Properties predicted by machine learning for real and hypothetical materials:

We ran ML-r2SCAN+rVV10 with HSE06 band edges on potassium on the barium site (K_Ba) in monoclinic BaCa5Te6 [C2/m] (in the growth that favours it most) (remark: further charges may be stable) and found that its midgap formation energy is -0.47 eV.

When interstitial As in Cd2Ge2AsP3 [P2221] (in the growth that favours it most) is calculated with ML-r2SCAN with HSE06 band edges (remark: further charges may be stable), the midgap formation energy is 2.70 eV.